{"compound": "Fm-3m NbN(100) on I-42d ZnSiAs2(110)", "method": "ML-r²SCAN+rVV10", "remark": "this method failed a lab check", "separation work [J/m2]": 1.22}